Estimates, from a fitted model

Each compound, then its ML-estimated Debye temperature Θ_D [kelvin]
Sr0.985Pb0.0069Ba0.0001VO2.91 is 582
YAgBi2 is 176
ScCrP is 515
GaHfP2 is 332
CaPt2In7 is 202
GdFe1.7Nb3.3 is 289
PrGe2Ir2 (#129) is 252
Ru5B2.34P0.66 is 417
MnMoSi is 475
RhCoSb is 303
Zr2.16Ni2Sn0.84 is 348
Eu(AlAu)2 is 208
Ir0.98Rh0.02As2 is 400
SrMn3Ni3Ge5 is 337
K4P4H7Ti0.2Ru1.8O18 (P21/c) is 359
K4As9 is 172